These calculated values have been blurred a little, so none is exact.

Note on sulfur replacing germanium or silicon at the interface of Si0.5Ge0.5 grown on (001)-oriented germanium (1.55×10¹⁴ per cm²) (remark: the alloy is an ordered stand-in): solute segregation energy ΔE_seg referenced to a bulk-like site in Ge with approximate r²SCAN is about -0.28 eV.
The metastable E_CBM - E(+3/+2) for F on O's site next to a vacancy of O in wurtzite ZnO (P63mc), according to approximate HSE, is 1.03 eV.
Within approximate HSE, the highest solute-jump saddle-point energy Esp for Al migration by the vacancy mechanism in GaAs (F-43m, zinc-blende, on Ga's site, paired with a vacancy of Ga, charge -3) comes to about 1.41 eV.
With exchange and correlation described by approximate r²SCAN, the lowest energy found at a separation of 4.01 Å relative to the nearest-neighbor pair (charge state +1) for the Sb-Sn pair (Sb_Ge–Sn_Ge) in diamond-cubic germanium is -0.04 eV.
The solute segregation energy ΔE_seg referenced to a bulk-like site in Ge obtained with approximate HSE for the Na interstitial at the interface between Ge and the Si(110) substrate (1.59×10¹⁴ per cm²) is 0.03 eV.
Estimated Eb (isolated defects minus complex) for EF at the CBM for the Sn-Zn pair (Sn_Ga–Zn_Ga) in IGZO (#10, an ordered alloy) (approximate HSE): 0.75 eV.
System: P on In's site next to Si on In's site in zinc-blende InP (F-43m); functional: approximate HSE; Eb (isolated defects minus complex) for neutral defects: about 1.2 eV.
[approximate r2SCAN+rVV10] The work of adhesion W_adh for rigid separation for ML PdS2 in contact with TaN(100) (remark: the sheet didn't stay whole) is 4.1 J/m^2.
Next is Ni diffusing interstitially in hafnia (#29, polar orthorhombic, neutral charge state), where approximate r²SCAN puts the upper-bound estimate of the (0 1 0) in-plane migration energy barrier at 1.35 eV.
For a system consisting of W on Hf's site next to interstitial H in HfZrO4 (Pc, an ordered alloy), the approximate PBE0 E(+1/0) - E_VBM is about 4.45 eV.
In the case of the Fe-vacancy pair (Fe_Ga–V_Ga) in hexagonal gallium nitride, the Eb (isolated defects minus complex) for (Fe_Ga-V_Ga)^{0} from Fe_Ga^{0} + V_Ga^{0} from approximate r²SCAN is 0.13 eV.
The approximate r2SCAN+rVV10 work of separation for R-3m PtCoO2(0001) on P-3m1 HfSe2(0001) (remark: this method failed a lab check: work of separation) is 1.82 J/m^2.
Within approximate HSE, the metastable E(0/-1) - E_VBM for the Li-P pair (Li_Ga–P_N) in wurtzite gallium nitride (remark: Li_Ga–P_N can rearrange into a lower defect) comes to 0.38 eV.
For the E(+3/+2) - E_VBM of the Ag-N pair (Ag_Zn–N_O) in wurtzite zinc oxide, approximate r²SCAN yields about -0.73 eV.
